compound & functional & remark & result \\
\hline
orthorhombic zinc silicon nitride (120) contacted by trigonal platinum diselenide (0001) & ML-r2SCAN+rVV10 with HSE06 band edges & this method failed a lab check & electron barrier 2.9 eV \\
ScRu deposited on AlGaAs$_{2}$(110) & ML-r2SCAN with HSE06 band edges & this method failed a lab check & electron barrier 0.7 eV \\
InGaAs (In fraction 0.25)/InAlP (In fraction 0.6875) interface, pseudomorphic on GaAs(001) & ML-HSE06+SOC & this method failed a lab check & electron barrier from the first layer into the second 0.5 eV \\
amorphous (SiO$_{2}$)$_{0.89}$(Y$_{2}$O$_{3}$)$_{0.026}$(SrO)$_{0.063}$(Al$_{2}$O$_{3}$)$_{0.021}$ & an ML model of a learned potential & - & density 2.5 g/cm³ \\